Output of a DFT surrogate for materials that may not exist.

At the ML-HSE level, Na3MoO4 (P2/c) shows a formation energy of -1.87 eV/atom. At the ML-r²SCAN level, Ta30Al2Cu5Sn3 (Pm-3) shows a formation energy of -0.04 eV/atom. At the ML-r²SCAN level, HfTa16B4C15 (P-3m1) shows a formation energy of -0.70 eV/atom. At the ML-r²SCAN level, Ba3HfMn7Rh14Se33 (P1) shows a formation energy of -0.84 eV/atom. According to ML-r²SCAN, Sr3LaV4O12 (I4/m) has a formation energy of -3.09 eV/atom. At the ML-r2SCAN+rVV10 level, Tb5Sn4HgAs2Se5 (Pmmn) shows a formation energy of -1.37 eV/atom. According to ML-r²SCAN, BaZr2Ta4W2F20 (P1) has a formation energy of -3.10 eV/atom. At the ML-r²SCAN level, Yb3Ag3Ge2B (P-62m) shows a formation energy of -0.44 eV/atom.